Estimated by a model fitted to DFT

Co hopping between interstitial positions in rutile GeO2 (2+ charge state) was studied in estimated HSE, where its migration barrier equals 0.48 eV. Within ML-estimated HSE, the F-Ga pair (F_i–Ga_P) in zinc-blende InP is found to have an E_bind for Fermi energy at the conduction band edge (positive = bound) of -0.26 eV. The Cu-As pair (Cu_i–As_Sc) in cubic Sc2O3 (space group Ia-3, no. 206) was studied in estimated HSE (remark: shallow levels aren't counted), where its (+1/+3) thermodynamic transition level above the valence band edge equals 2.58 eV. Pt hopping between interstitial positions in rutile SnO2 (4+ charge state) was studied in surrogate r²SCAN, where its migration barrier equals 1.63 eV. Within estimated r²SCAN, vacancy-mediated Cr diffusion on the Si sublattice in diamond-cubic Si (neutral charge state) is found to have a migration barrier of 1.59 eV. The N-Mn pair (N_i–Mn_Hf) in m-HfO2 was studied in ML-predicted HSE (remark: shallow levels aren't counted), where its (+1/+2) thermodynamic transition level above the valence band edge equals 1.41 eV. Mn migration by the interstitial mechanism in HfZrO4 (space group Pc) (ordered ferroelectric, charge +2) was studied in ML-estimated HSE, where its migration barrier equals 2.48 eV. Within ML-HSE, the Cu-Nb pair (Cu_i–Nb_Ga) in wurtzite GaN (remark: shallow levels aren't counted) is found to have a (-1/0) thermodynamic transition level above the valence band edge of 3.12 eV. Mn hopping between interstitial positions in diamond-cubic Ge (2+ charge state) was studied in ML-predicted r²SCAN, where its migration barrier equals 0.5 eV. Within ML-r²SCAN, Ca migration by the interstitial mechanism in LiTaO3 (space group R3c) (rhombohedral, charge +2) is found to have a migration barrier of 2.21 eV. N hopping between interstitial positions in hcp Co was studied in surrogate r²SCAN, where its migration barrier equals 1.12 eV. Within ML-HSE, the Ta-F pair (Ta_Si–F_O) in sinoite (Si2N2O) (remark: shallow levels aren't counted) is found to have a (-2/-1) thermodynamic transition level above the valence band edge of 5.49 eV. Zr hopping between interstitial positions in zinc-blende GaSb (neutral charge state) was studied in ML-predicted r²SCAN, where its migration barrier equals 1.41 eV. Within estimated HSE, Nb on Si's site next to Ti on Si's site in beta-Si3N4 (space group P63/m) (remark: shallow levels aren't counted) is found to have a (-2/-1) thermodynamic transition level above the valence band edge of 4.78 eV. Cu on La's site next to K on La's site in hexagonal La2O3 (space group P-3m1) was studied in ML-estimated HSE, where its E_bind for (Cu_La-K_La) (q = -2) from Cu_La (q = 0) + K_La (q = -2) (positive = bound) equals 0.68 eV. Within ML-predicted HSE, the H-Ni pair (H_i–Ni_C) in 4H-SiC (space group P63mc, no. 186) is found to have an E_bind for (Ni_C-H_i) (q = -1) from Ni_C (q = 0) + H_i (q = -1) (positive = bound) of 1.45 eV.